## ScVOs2 (space group P-3m1), (01-12) surface
ML-r2SCAN meta-GGA results
surface formation energy: 2.77 J/m^2

## neodymium pyrogermanate (space group No. 12)
ML-r2SCAN meta-GGA results
heat of formation: -2.76 eV per atom

## Dy4HgS2 (space group Cmcm), neutral S vacancy, S-rich
ML-r2SCAN meta-GGA results
ΔEf: 5.05 eV

## BaLa₃VO₈ (space group No. 63)
ML-HSE06 hybrid DFT results
clamped-ion dielectric permittivity ε(∞): 3.74

## strontium nitride fluoride (space group No. 2)
ML-r²SCAN+rVV10 results
modulus of elasticity in shear: 30.3 GPa

## KRbAl2Sb8O16 (space group Pm)
ML-r2SCAN meta-GGA results
predicted Eg: 2.97 eV

## In0.875Al0.125P/In0.5Al0.5As on GaSb(110)
ML-HSE06 + spin-orbit coupling results
remark: this method failed a lab check
electron barrier from In₀.₈₇₅Al₀.₁₂₅P into In₀.₅Al₀.₅As: 0.06 eV

## NaReN2 (space group R3m)
ML-r2SCAN meta-GGA results
predicted Eg: 0.46 eV

## ErSi on GaN(0001)
ML-r²SCAN with HSE06 band edges results
remark: this method failed a lab check; 4f levels left out
Ec − EF at the interface: 0.62 eV

## Mg2MnNbO6 (space group P1)
ML-r²SCAN+U results
effective mass of holes: 3.07 m0

## Ba₅Bi₄ (space group No. 64)
ML-r²SCAN+rVV10 results
compression modulus: 27.9 GPa

## ordered Mg₀.₂Zn₀.₈O (space group No. 4)
ML-r2SCAN meta-GGA results
predicted Eg: 1.78 eV

## fcc rhodium, Cu at infinite dilution
ML-r2SCAN meta-GGA results
enthalpy of dissolution of the solute from its elemental form: 0.30 eV

## NaMgAs (101) with a cubic ZnS (110) overlayer
ML-r²SCAN+rVV10 with HSE06 band edges results
hole barrier from ZnS into NaMgAs: -1.63 eV

## Ag₂TlAlTe₂Se₂ (111̄) surface (space group No. 5)
ML-r²SCAN+rVV10 results
surface formation energy: 0.39 J/m^2

## CaCuCo₂F₈ (space group No. 65), 300 K
ML-r²SCAN+U results
lattice thermal conductivity κl in the absence of isotopic disorder: 3.9 W m-1 K-1